Machine-learning estimates, not calculations

Compound, Theory, Remark, W_sep [J m⁻²]
RbLaO₂(101̄4) covered by Rh₂P(100), ML-predicted r2SCAN+rVV10, this method failed a lab check: work of separation, 1.35
SnWO₄(010) covered by MoN(112̄0), ML-predicted r2SCAN+rVV10, this method failed a lab check: work of separation, 1.29
4H SiC(101̄0) covered by Pt₆Si₅(001), ML-predicted r2SCAN+rVV10, this method failed a lab check: work of separation, 3.29
NaCl(100) covered by Ca₃WO₆(001), ML-predicted r2SCAN+rVV10, -, 0.97
Sr₂Nb₅O₉(001) covered by VB₂(101̄2), ML-predicted r2SCAN+rVV10, -, 2.88
CuPd(110) on ilmenite-structured MgTiO₃(0001), ML-predicted r2SCAN+rVV10, this method failed a lab check: a work of adhesion's change between two substrates, 0.99
Pd(111) covered by Nb₅Si₃(101), ML-predicted r2SCAN+rVV10, -, 4.58
SrTa₂O₆(100) covered by FePt(001), ML-predicted r2SCAN+rVV10, this method failed a lab check: work of separation, 1.42